Estimated by a model fitted to DFT

hafnium oxide HfO2 [Pca21], Co interstitial paired with a K interstitial / ML-HSE06 (remark: shallow levels aren't counted) / (+1/0) donor level above the valence band: 4.77 eV
theta-Al2O3, substitutional Fe on the Al site paired with substitutional Si on the Al site / ML-HSE06 (remark: shallow levels aren't counted) / (+2/+1) double donor level above the valence band: 0.31 eV
4H-SiC [P63mc], substitutional B on the Si site paired with substitutional In on the C site / ML-predicted HSE06 (remark: shallow levels aren't counted) / (+2/+1) double donor level above the valence band: 0.14 eV
Si, substitutional Au paired with a Co interstitial / surrogate HSE06 (remark: shallow levels aren't counted) / (+1/0) donor level above the valence band: 0.3 eV